Surrogate-model predictions (not calculations).

[ML-GGA-PBEsol] Sn3Sr9N2 (P-3m1): ΔH_f = -0.68 eV atom⁻¹
[ML-r²SCAN] MnWTa4 (P4/mmm): ΔH_f = -0.06 eV atom⁻¹
[ML-r2SCAN+rVV10] HgSn2Y2K2Se6 (Fm-3m): ΔH_f = -1.29 eV atom⁻¹
[ML-r²SCAN] AuMo2FeVLi (R3m): ΔH_f = 0.04 eV atom⁻¹